Estimates for ideal, clean interfaces

| crystal | functional | remark | result |
|---|---|---|---|
| Fe3Si (111) (Fm-3m) deposited on CdSnP2 (110) (I-42d) | ML-estimated r2SCAN+rVV10 | this method failed a lab check: work of separation | work of separation (WoS) 2.5 J m-2 |
| La3TaO7 (001) (Cmcm) deposited on ZnGeP2 (110) (I-42d) | ML-estimated r2SCAN+rVV10 | - | work of separation (WoS) 1.3 J m-2 |
| CuAlS2 (101) (I-42d) deposited on MoS2 (0001) (R3m) | ML-estimated r2SCAN+rVV10 | - | work of separation (WoS) 0.3 J m-2 |
| Cu3Al (100) (Pmmn) deposited on MoTe2 (0001) (P63/mmc) | ML-estimated r2SCAN+rVV10 | this method failed a lab check: work of separation | work of separation (WoS) 0.8 J m-2 |
| Pd3S (001) (Cmcm) deposited on Ir3Si (110) (I4/mcm) | ML-estimated r2SCAN+rVV10 | - | work of separation (WoS) 3.2 J m-2 |
| ThIr5 (10-10) (P6/mmm) deposited on PtTe (0001) (R-3m) | ML-estimated r2SCAN+rVV10 | - | work of separation (WoS) 2.4 J m-2 |
| P63/mmc Ru(10-10) on I4/mcm Zr2Si(211) | ML-estimated r2SCAN+rVV10 | - | work of separation (WoS) 5.2 J m-2 |
| R-3m CuGaO2(01-12) on Pbcn Rh2S3(100) | ML-estimated r2SCAN+rVV10 | - | work of separation (WoS) 0.9 J m-2 |
| P63/mcm Ta5N6(0001) on R-3m NaRhO2(0001) | ML-estimated r2SCAN+rVV10 | this method failed a lab check: work of separation | work of separation (WoS) 0.7 J m-2 |
| Fm-3m TiN(100) on P63/mmc Nd(0001) | ML-estimated r2SCAN+rVV10 | - | work of separation (WoS) 1.7 J m-2 |
| Fd-3m MgSc2S4(110) on F-43m CdSe(110) | ML-estimated r2SCAN+rVV10 | - | work of separation (WoS) 0.6 J m-2 |
| R-3m RbHoS2(0001) on P-1 Fe3Al2Si3(001) | ML-estimated r2SCAN+rVV10 | - | work of separation (WoS) 0.4 J m-2 |
| Ge2ON2 (100) (Cmc21) deposited on BeAl2O4 (101) (Pnma) | ML-estimated r2SCAN+rVV10 | - | work of separation (WoS) 2.9 J m-2 |
| Nb6C5 (11-1) (C2/m) deposited on CaSO4 (001) (Cmcm) | ML-estimated r2SCAN+rVV10 | this method failed a lab check: work of separation | work of separation (WoS) 0.8 J m-2 |
| Ni3P (110) (I-4) deposited on NbN (100) (Fm-3m) | ML-estimated r2SCAN+rVV10 | - | work of separation (WoS) 2.4 J m-2 |
| CoSi (100) (P213) deposited on Mo3Al2C (100) (P4132) | ML-estimated r2SCAN+rVV10 | - | work of separation (WoS) 3.7 J m-2 |
| Fm-3m NdSe(100) on P63/mmc GaS(0001) | ML-estimated r2SCAN+rVV10 | this method failed a lab check: work of separation | work of separation (WoS) 0.6 J m-2 |
| C (0001) (P63/mmc) deposited on TiSe (10-10) (P63/mmc) | ML-estimated r2SCAN+rVV10 | - | work of separation (WoS) 0.3 J m-2 |
| Gd2BiO2 (101) (I4/mmm) deposited on CaZnF4 (001) (I41/a) | ML-estimated r2SCAN+rVV10 | this method failed a lab check: work of separation | work of separation (WoS) 1.3 J m-2 |
| YIr2 (100) (Fd-3m) deposited on Pt2Si (112) (I4/mmm) | ML-estimated r2SCAN+rVV10 | - | work of separation (WoS) 3.9 J m-2 |
| Cu2ZnSnS4 (100) (I-4) deposited on Na2HgO2 (001) (I4/mmm) | ML-estimated r2SCAN+rVV10 | - | work of separation (WoS) 0.2 J m-2 |
| Cu3Au (111)/C54-type TiSi2 (010) stack | ML-estimated r2SCAN+rVV10 | this method has passed no lab check, and failed one on pairs that react | interfacial cleavage energy 3 J m-2 |
| NiSi2 (110) (Fm-3m) deposited on PrPt2 (100) (Fd-3m) | ML-estimated r2SCAN+rVV10 | - | work of separation (WoS) 2.9 J m-2 |